{"compound": "Ti3ZnN", "space_group": "P4/mbm", "method": "ML-r2SCAN", "minimum plasma energy ħω_p [eV]": 2.11}
{"compound": "NiSb13I33(001) slab", "space_group": "C2/m", "method": "ML-r2SCAN", "estimated E_gap at the surface [eV]": 1.38}